Machine-learning estimates, not calculations

formula & method & work of separation [J/m²] \\
\hline
CoSn₂ (101) covered by Au (111) & ML-r2SCAN+rVV10 & 1.88 \\